Estimates, from a fitted model

For each compound: ML-estimated highest phonon frequency ω_max [meV]; ML-estimated energy of formation [eV/atom]
Mg16Au3Nb4, 39 -0.14
IrCsI4 [P4/nmm], 24 -0.69
Cd0.6Sr0.4F2, 45 -3.12
GaP0.54As0.46, 45 -0.47
CoLiPHO5, 300 -2.00
Rb3Sb0.35Fe1.65Br9, 30 -1.30
NaFeMo2O6, 96 -1.98
NH5S0.25Se0.75, 380 -0.31
Fe2MgSr3O9, 89 -2.40
TaH4IO4, 410 -1.52
Al3YLa4O12, 96 -3.75
Ni4O11, 110 -0.50
TbAgS2, 36 -1.53
MoTe1.96Ge0.04, 36 -0.30
RuMnO3, 77 -1.53
V0.1Nb2.9Br8, 40 -1.12
TaSb, 26 -0.24
TaGeP, 48 -0.63
AlNaK2Cl6, 49 -2.16
PbBr3, 23 -0.78
In0.9Au0.1SeBr, 32 -0.75
In1.8Sc0.2O3 [R-3c], 82 -2.09
CeSbSe, 23 -1.61
YbFe3.76Rh0.24Sb12, 32 -0.21